Properties predicted by machine learning for possibly hypothetical materials (not first-principles results):

| crystal | space group | method | remark | predicted gap slope with log volume [eV] |
|---|---|---|---|---|
| La6W7O30 | R-3 | ML-r2SCAN+U | - | -0.82 |
| BaPt2SnAsS3 | P1 | ML-r2SCAN+rVV10 | - | 1.92 |
| hafnium aluminum gallium oxide Hf3Al4Ga2O15 | C2 | ML-DFT (r2SCAN) | - | -5.26 |
| B6Br2CdH8N2 | P21/m | ML-r2SCAN+rVV10 | - | 0.75 |
| C23H27IO4 | P-1 | ML-r2SCAN+rVV10 | - | 0.80 |
| O5PbSi2 | P21/c | ML-DFT (r2SCAN) | - | -0.53 |
| PdCS3 | P212121 | ML-r2SCAN+rVV10 | - | 2.30 |
| Na3DySc2Te4Se2 | I4/mcm | ML-r2SCAN+rVV10 | 4f levels left out | 1.97 |